Task: estimate the ML-r²SCAN shifted to the HSE06 gap result for tetragonal Ga2 N7 Sb3 (P-421m, No. 113).
Answer: Abbe number 13.5

Q: What does ML-r²SCAN+U shifted to the HSE06 gap give for cubic Ce1 F6 K1 Rb2 (Fm-3m, No. 225)?
A: The Abbe number is 75.

Task: estimate the ML-r²SCAN+rVV10 shifted to the HSE06 gap result for KSr2Mg2S2F5 (I4/mmm).
Answer: Abbe number 33.5

Q: What does ML-r²SCAN shifted to the HSE06 gap give for CsMnF8 (P4/nmm)?
A: The Abbe number is 8.8.

Q: What does ML-r²SCAN shifted to the HSE06 gap give for monoclinic B2 O5 Sr2 (P21/c, No. 14)?
A: The Abbe number is 66.

Q: What does ML-r²SCAN shifted to the HSE06 gap give for orthorhombic Cs2 F4 Sn1 (Fmm2, No. 42)?
A: The Abbe number is 24.2.

Task: estimate the ML-r²SCAN shifted to the HSE06 gap + spin-orbit coupling result for rhombohedral Ag1 Cl8 Ga2 Tl1 (R-3, No. 148).
Answer: Abbe number 34.9

Q: What does ML-r²SCAN+rVV10 shifted to the HSE06 gap give for rhombohedral Br6 Ge1 K4 (R-3c, No. 167)?
A: The Abbe number is 20.4.